# Predictions of a model fitted to DFT for materials that may not exist (not calculations)

Within ML-DFT-r2SCAN, amorphous Se63Si37 oxide (remark: a learned potential made the glass) is found to have a static dielectric constant of 6.87.

tetragonal As1 Ga2 Hf1 Se9 Y3 in I4/m was studied in ML-r2SCAN and PBEsol+U, where its static dielectric constant equals 27.3.

An Ag_Ge center in monoclinic Ge1 K2 Se2 in P2_1/c was studied in an ML model of the study of a defect (r2SCAN+rVV10, against HSE06's band edges, with one trapped carrier's self-interaction removed) (remark: further charges may be stable), where its defect's formation energy in mid-gap, under the growth that favours it equals 0.90 eV.

Within ML-DFT-r2SCAN, a neutral Si vacancy in La7Si22NiPd43 in P-3 (Si-rich) is found to have a formation energy of 1.58 eV.

triclinic Cl4 Nb1 O2 Ti1 in P1 was studied in ML-DFT-r2SCAN, where its shear modulus equals 14.2 GPa.

Mo3CuC2 in P63/mmc was studied in ML-r2SCAN, quasi-harmonic to first order, where its mean linear thermal expansion at 300 K by r2SCAN equals 7.2 10⁻⁶/K.

the (100) orthorhombic As1 Re2 surface in Pnma was studied in ML-DFT-r2SCAN, where its work function equals 4.88 eV.

Within ML-r2SCAN, averaged at 300 K, over all directions, trigonal K1 O3 Rb1 Te1 in P-3 is found to have a mean hole mass of 4.2 mₑ.

Within ML-r2SCAN+rVV10, cubic Hg1 Mg3 Se4 in P-43m is found to have a mean lattice thermal conductivity with one isotope of each element at 300 K by the Boltzmann equation in r2SCAN of 3.06 W/(m K).

monoclinic La2 O5 V1 in P2_1/c was studied in ML-DFT-HSE06, where its formation energy equals -3.30 eV/atom.

amorphous GeAsTeSe (atomic ratio Ge:As:Te:Se = 25:14:15:46) was studied in ML-r2SCAN+rVV10 (remark: a learned potential made the glass), where its density equals 4.56 g/cm³.

the junction between In0.4375Al0.5625As0.5625Sb0.4375 and aluminum arsenide, strained to In0.625Ga0.375P (001) was studied in ML-HSE06+SOC (remark: this method failed a lab check), where its hole barrier from the first layer into the second equals 0.99 eV.

Within ML-HSEsol, triclinic Cu3 Hg2 Mg1 Se6 in P-1 is found to have an electronic permittivity of 9.7.

Within ML-r2SCAN, quasi-harmonic to first order, rhombohedral neodymium orthoborate in R-3c is found to have a mean linear thermal expansion at 300 K by r2SCAN of 5.5 10⁻⁶/K.

the aluminum nitride (000-1)/strontium monosilicide interface was studied in ML-r2SCAN with HSE06 band edges (remark: this method failed a lab check), where its electron barrier equals 3.10 eV.

Within ML-r2SCAN+rVV10, RuAl(110) on TaN(001) (rock salt structure) (remark: this method failed a lab check) is found to have a work of separation of 3.48 J/m².